Estimates, from a fitted model

Columns: ML-estimated Debye characteristic temperature [K]; ML-estimated energy of formation [eV/at.]
MgCu2MoO6 | 360 -1.7
TbOs4As12 | 350 -0.40
La0.97Er0.03H2 | 340 -0.72
N4 O8 Sr2 Y1 | 330 -1.5
Br1 Cr1 Se1 | 210 -0.9
Ge4 Zr1 | 390 -0.41
Ce1 O1 | 390 -3.2
Mo1 Si1 Zr1 | 450 -0.75
Ti0.99Zr0.01 | 400 -0.03
Ba1 Fe2 Sb2 | 240 -0.44
CoBr3 (R-3) | 160 -0.59
NbSiRu | 360 -0.70
Nb4.11Fe8.89 | 450 -0.13
Hf1 I1 P1 | 180 -1.2
Ag$_{0.9}$Ge$_{0.1}$ | 200 0.02
In6 Mn3 S12 Si2 Te4 | 210 -0.73
Ag1 Ni1 Tb1 | 230 -0.31
Al1 Li1 S4 Sr2 (P2$_1$/m, #11) | 330 -2.0
Cs2GeS3 | 150 -1.2
LiEuAsHO5 | 390 -2.3
Cr$_{1.94}$Fe$_{0.06}$GeC | 480 -0.14
Eu1 Fe1 Mg1 | 210 -0.03
In7 Mo3 | 270 0.02
Li1 Nd1 O8 S2 | 410 -2.4